A fitted model's guesses (not first-principles results)

ML-r²SCAN run on ordered W4.75Mo0.25Si (space group Pmmm, no. 47) finished: bulk modulus = 305 GPa
ML-r2SCAN+rVV10 with HSE06 band edges run on Ru(0001) in contact with LiF(110) finished: electron barrier = 6.2 eV
an ML model of the study of a defect (r2SCAN, against HSE06's band edges) run on Rb2Zn2ThSeO4 (space group Cmcm), Se vacancy (remark: further charges may be stable) finished: defect's formation energy in mid-gap, under the growth that favours it = 1.2 eV
ML-r2SCAN+D3 run on amorphous As31Ga11Se48Te10 (remark: a learned potential made the glass) finished: estimated gap without tail states = 1.5 eV
ML-r2SCAN+U run on In2AgF8 (space group C2/m) finished: electron effective mass = 7 m_e
an ML model of a learned potential run on glassy Ga0.11Ge0.22As0.3S0.37 finished: density = 3.9 g/cm³
ML-r²SCAN run on glassy Ti0.62Ta0.38O2.19 (remark: a learned potential made the glass) finished: static dielectric constant = 25
ML-r2SCAN+rVV10 with HSE06 band edges run on Cmcm HfGe2(001) on P-6m2 InSe(0001) (remark: this method failed a lab check) finished: electron barrier = -0.2 eV
ML-r²SCAN run on ZrHf6ThO16 (space group P2_1/c, no. 14) finished: electron effective mass = 3 m_e
ML-r2SCAN+rVV10 run on LiBiS2 (space group Fd-3m) finished: static dielectric constant = 113
ML-r2SCAN+rVV10 with HSE06 band edges run on hexagonal ZnO(10-10)/4H SiC(10-10) heterostructure finished: valence offset (film less substrate) = -1.3 eV
ML-HSE06 + SOC run on Si0.15625Ge0.84375/Si0.21875Ge0.78125 on Ge(110) (remark: this method failed a lab check) finished: hole barrier from the first layer into the second = 0.0 eV
ML-r2SCAN+rVV10 run on glassy tellurium lanthanum oxynitride (La/(Te+La) = 0.02, N/(N+O) = 0.5) (remark: a learned potential made the glass) finished: Young's modulus = 39 GPa
ML-r²SCAN run on ZnPd2Mn (space group Pmma, no. 51) finished: plasma frequency = 3.8 eV
ML-r²SCAN run on melt-quenched amorphous Co0.53Fe0.25B0.22 (remark: a learned potential made the glass) finished: density = 8.0 g/cm³
ML-r2SCAN+rVV10 run on ScTe3 (space group Cmcm), Te and Sc on each other's sites, charge: 0 finished: energy to exchange two nearby atoms = 1.9 eV